Output of a DFT surrogate for known or invented materials (not first-principles results).

We ran ML-DFT (r2SCAN) on Ta$_{3}$Zr$_{4}$ [I4/mmm] and found that its lowest bulk plasmon energy is 17.9 eV. We ran ML-r2SCAN+rVV10 on Sr5LaSn4O14 [Cm] and found that its lowest bulk plasmon energy is 1.6 eV.